Neither calculated nor measured, every value below is a machine-learned model's estimate of what the named method would find. Some random noise has been added.

Density functional theory with ML-estimated r2SCAN puts the dopant segregation energy (positive if the dopant prefers the semiconductor interior to every interface site) for S at a site normally held by Ge at the boundary between Ge(111) and a film of Y (hcp) (remark: an idealized interface) at -4.8 eV.
We report the ML-estimated r2SCAN minimum segregation energy (interface minus semiconductor interior, at the most favourable site) for the amorphous SnO2/Si(001) heterointerface hosting an interstitial O atom (remark: an idealized interface; a learned potential made the glass) as -1.3 eV.
In the case of the Mo3Si/Ge(110) heterointerface hosting the S_i defect (remark: an idealized interface), the segregation energy per dopant atom from ML-estimated r2SCAN is -2.14 eV.
As for an interface between PdIn and Ge(001) containing an interstitial Mn atom (remark: an idealized interface), the dopant segregation energy (positive if the dopant prefers the semiconductor interior to every interface site) with ML-estimated r2SCAN comes out at -2.3 eV.
Entry for Mg at a site normally held by Si at the WN (WC type)/Si(110) interface (remark: an idealized interface): ML-estimated r2SCAN best-site segregation energy (interface minus semiconductor interior) = -3.88 eV.
In ML-estimated r2SCAN, the segregation energy (best interface site versus semiconductor bulk, negative values favour pile-up) associated with one Se atom in place of a host Si atom at the junction of Cd and Si(001) (remark: an idealized interface) is about -2.1 eV.
